To the reader: each result here is what a machine-learned model estimates the named functional would give, not a calculation or measurement. Some random noise has been added.

When an O-for-Ge substitution paired with an O interstitial defect in zincblende GeSi (ordered alloy phase) is treated with ML-predicted hybrid DFT (HSE06), the binding energy of the complex (neutral defects, positive if bound) is about 2.8 eV.
Within the ML-predicted hybrid DFT (HSE06) approximation, the binding energy (positive if they attract) (between neutral defects) for a Zr–Zn defect pair (Zr_i–Zn_Si) in zinc-blende Si0.5Ge0.5 (ordered alloy structure) takes the value 2.4 eV.
Within ML-predicted hybrid DFT (HSE06), the binding energy (positive if they attract) (between neutral defects) for a pair made of a substitutional Cl impurity and a substitutional Nb impurity in diamond-cubic germanium (Fd3̄m) comes to 1.68 eV.
In ML-predicted hybrid DFT (HSE06), the Eb for neutral defects (> 0 is attractive) associated with the Mo(i)-Ti(Si) complex in diamond cubic elemental silicon is 1.8 eV.
The table lists the ML-predicted hybrid DFT (HSE06) binding energy (positive if they attract) (between neutral defects) for the (V_Ge + Cu_Ge) complex in zincblende Si₀.₅Ge₀.₅ (ordered mixed crystal) as 1.4 eV.
Next is a defect pair of substitutional gallium on the germanium site and a chromium interstitial defect in zinc-blende Si₀.₅Ge₀.₅ (ordered alloy), where ML-predicted hybrid DFT (HSE06) puts the binding energy (positive if they attract) (between neutral defects) at 1.31 eV.
Density functional theory with ML-predicted hybrid DFT (HSE06) puts the interstitial trapping energy for the complex formed when an extra Li atom between lattice sites joins a vacancy decorated with three S on adjacent substitutional sites in Ge (remark: all defects neutral) at 1.74 eV.
For interstitial Hf next to interstitial W in diamond cubic Si (Fd-3m), the binding energy (positive if they attract) (between neutral defects) expected from ML-predicted hybrid DFT (HSE06) is 1.25 eV.
For the full dissociation energy (cost of separating the cluster into a vacancy and individual dopants, all neutral) for the ZnSb2V complex in silicon-I, the ML-predicted hybrid DFT (HSE06) value is about 5.2 eV.
The ML-predicted hybrid DFT (HSE06) result for the trap binding energy (last interstitial only, all species neutral, positive if trapped) of the H_i defect added to a vacancy whose nearest neighbours include four N in Si is 1.39 eV.
The ML-predicted hybrid DFT (HSE06) number for the binding energy (positive if they attract) (between neutral defects) of a complex of Sr replacing Si and a Mn interstitial (Sr(Si)–Mn(i)) in zinc-blende SiGe (an ordered alloy) is 2.3 eV.
